Machine-learning estimates:

| Crystal | Symmetry | Theory | Calculated density [g/cc] |
|---|---|---|---|
| hexagonal ordered Si0.5Ge0.5Ag2O3 | P63/mcm, hexagonal | ML-r2SCAN+U | 7.20 |